Approximate values: calculated results with some random noise added.

Approximate r2SCAN with HSE06 band edges predicts the electron barrier for a ScRe$_{2}$ contact on GaP(001) (remark: this method failed its lab check) to be about 1.22 eV.
Approximate r2SCAN (VASP, relaxed) | a-Ti$_{0.50}$Si$_{0.50}$/Si interface model 11 with Al_Si in plane 4 (site 1, 4 Si in the first shell) | shift of the electron barrier | 0.46 eV
Modelling Mn migration by the vacancy mechanism in Ti (P63/mmc, hcp, on Ti's site, paired with a vacancy of Ti) with approximate r2SCAN meta-GGA, one finds that the solute-vacancy binding energy (positive if they attract) is 0.1 eV.
Approximate HSE06 hybrid DFT predicts the binding energy (positive if they attract) (C_N(+1) + v_B(0) + h⁺ → C_N–v_B(+2)) for a pair made of a C atom occupying a N lattice site and a B vacancy in h-boron nitride (P6$_{3}$/mmc, No. 194) (remark: C_N–v_B(+2) can rearrange into a lower defect; C_N–v_B can rearrange into a lower defect; v_B can rearrange into a lower defect) to be 7.61 eV.
Within the approximate r2SCAN meta-GGA approximation, the lowest energy found relative to the nearest pair (charge +2, 4.9 Å apart) for a pair made of a Se atom occupying a P lattice site and a Si atom occupying an In lattice site in zinc-blende indium(III) phosphide (F-43m, No. 216) takes the value about -0.48 eV.
Based on approximate r2SCAN meta-GGA, the segregation energy at the deepest site for O-doped Al at 850 K is estimated at -0.3 eV.
If approximate PBE0 is used for a pair made of a Ti atom occupying a Mg lattice site and an O vacancy in rock-salt magnesia (remark: Ti_Mg–v_O(+4) may not be converged), the resulting transition level above valence band (+4/+3) is about 2.0 eV.
This section concerns Ge migration by the vacancy mechanism in Ta (Im-3m, bcc, on Ta's site, paired with a vacancy of Ta), whose vacancy formation energy in approximate r2SCAN meta-GGA is about 3.09 eV.
For La$_{2}$O$_{2}$Se(0001) [P-3m1] grown on RbSmO$_{2}$(0001) [R-3m] (remark: 4f levels left out), the approximate r2SCAN+rVV10 with HSE06 band edges valence offset (film less substrate) is -1.9 eV.
What does approximate r2SCAN meta-GGA give for the migration barrier (in all three dimensions) of Ge hopping between interstitial positions in zinc-blende boron nitride (charge state +2)? 5.33 eV.
Entry for P in place of As at the interface of AlAs on GaAs(001) (1.56×10¹⁴ per cm²): approximate r2SCAN meta-GGA energy relative to the main interface site (in place of As, in the interior of GaAs) = 0.08 eV.
In the approximate r2SCAN meta-GGA description of a pair made of a Mg atom occupying an Al lattice site and an O vacancy in corundum (aluminum oxide), the lowest energy found relative to the nearest pair (charge +1, 4.33 Å apart) is about 0.27 eV.
Approximate HSE06 hybrid DFT metastable transition level above valence band (0/-1) for a pair made of a F atom occupying an O lattice site and a N atom occupying an O lattice site in C-type yttria: about 5.42 eV.
Based on approximate HSE06 hybrid DFT, the binding energy (positive if they attract) (between neutral defects) for a pair made of an As atom occupying a Si lattice site and a Si vacancy in quartz (silicon dioxide) (P3$_{2}$21, No. 154) is estimated at about 3.29 eV.
